Machine-learning estimates, not calculations

Q: What does ML-predicted DFT-HSE06 give for C on Hf's site next to W on Hf's site in HfO2 in Pca21 (remark: shallow levels aren't counted)?
A: The trap depth Ec − Et (−/2−) is 1.81 eV.